Neural-network predictions (not simulated directly)

According to ML-hybrid DFT (HSE06), the (001) surface plane of Ba₂Ag₂NiO₂S₂ (I4/mmm) (from the bulk band edges) has an IP of 5.84 eV.
According to ML-hybrid DFT (HSE06), the (001) surface of SrCaF4 (I41/a) (from the bulk band edges) has an IP of 9.89 eV.
According to ML-hybrid DFT (HSE06), the (110) surface of CsTaWO6 (Ima2) (from the bulk band edges) has an IP of 7.54 eV.
At the ML-r2SCAN+rVV10 level, the (210) surface plane of strontium sulfide (SrS) (Fm-3m) (from the bulk band edges) shows an IP of 4.87 eV.